Machine-learning estimates for materials that may not exist (not calculations).

Within ML-DFT (r2SCAN), Fe–B–P metallic glass (84 at.% Fe, 11 at.% B and 5 at.% P) (remark: a learned potential made the glass; the modulus is about 15% above a fully relaxed glass's) is found to have a Young's modulus of 155 GPa. a-Ga–Ge–Te (27 at.% Ga, 17 at.% Ge and 56 at.% Te) was studied in ML-r2SCAN+rVV10 (remark: a learned potential made the glass), where its Young's modulus equals 29.6 GPa.